orthorhombic Pr4Bi2S9 (praseodymium bismuth sulfide) (space group Pnma, No. 62) / ML-r2SCAN+rVV10 / m_h* (∥ c) 1.31 mₑ
orthorhombic SrBr2 (strontium bromide) (space group Pnma, No. 62) / ML-r2SCAN+rVV10 / m_h* (∥ c) 2.27 mₑ
tetragonal Tl4SrS3 (thallium strontium sulfide) (space group P4/ncc, No. 130) / ML-r2SCAN+rVV10 / m_h* (∥ c) 0.41 mₑ
tetragonal BaPr2MgS5 (barium praseodymium magnesium sulfide) (space group I4/mcm, No. 140) / ML-r2SCAN meta-GGA / m_h* (∥ c) 0.74 mₑ
SrP2O6 (space group P212121) / ML-r2SCAN meta-GGA / m_h* (∥ c) 10.2 mₑ
triclinic MoS3Si8Zn (space group P-1, No. 2) / ML-r2SCAN+rVV10 / m_h* (∥ c) 1.25 mₑ
orthorhombic CsH2O4P (space group Fdd2, No. 43) / ML-r2SCAN meta-GGA / m_h* (∥ c) 13.7 mₑ
orthorhombic BiF3 (bismuth fluoride) (space group Ama2, No. 40) / ML-r2SCAN+rVV10 / m_h* (∥ c) 4.0 mₑ
orthorhombic As7Ho3Se3Sr3Te3 (space group Pnma, No. 62) / ML-r2SCAN+rVV10 / m_h* (∥ c) 2.58 mₑ
orthorhombic CuHfInSeTe2 (space group Cmcm, No. 63) / ML-r2SCAN meta-GGA / m_h* (∥ c) 0.46 mₑ
monoclinic BeGaAlTe4 (beryllium gallium aluminum telluride) (space group C2, No. 5) / ML-r2SCAN meta-GGA / m_h* (∥ c) 0.55 mₑ
orthorhombic LaPS3 (space group Pna21, No. 33) / ML-r2SCAN meta-GGA / m_h* (∥ c) 1.07 mₑ
triclinic Bi2N2Se3 (space group P-1, No. 2) / ML-r2SCAN+rVV10 / m_h* (∥ c) 1.12 mₑ
tetragonal CGa2S (space group I-42d, No. 122) / ML-r2SCAN meta-GGA / m_h* (∥ c) 0.64 mₑ
trigonal NiO6Sb2 (space group P-31m, No. 162) / ML-r2SCAN meta-GGA / m_h* (∥ c) 3.2 mₑ
orthorhombic Li2ZnH4 (lithium zinc hydride) (space group Pnma, No. 62) / ML-r2SCAN meta-GGA / m_h* (∥ c) 1.43 mₑ
monoclinic Al5As4P (space group P21, No. 4) / ML-r2SCAN+rVV10 / m_h* (∥ c) 0.85 mₑ
orthorhombic At3OV (space group Pnma, No. 62) / ML-r2SCAN+rVV10 / m_h* (∥ c) 1.83 mₑ
VOF3 (space group Cmcm) / ML-r2SCAN+rVV10 / m_h* (∥ c) 2.47 mₑ
orthorhombic AsF3 (space group Imm2, No. 44) / ML-r2SCAN+rVV10 / m_h* (∥ c) 2.43 mₑ
orthorhombic BaAl2S4 (barium aluminum sulfide) (space group Cccm, No. 66) / ML-r2SCAN+rVV10 / m_h* (∥ c) 2.01 mₑ
triclinic Ba2CoMg2N4Zn (space group P-1, No. 2) / ML-r2SCAN meta-GGA / m_h* (∥ c) 4.2 mₑ
orthorhombic As2Ba5OSe (space group Cmcm, No. 63) / ML-r2SCAN meta-GGA / m_h* (∥ c) 0.71 mₑ
tetragonal K6O9Te2 (space group P41212, No. 92) / ML-r2SCAN meta-GGA / m_h* (∥ c) 23.3 mₑ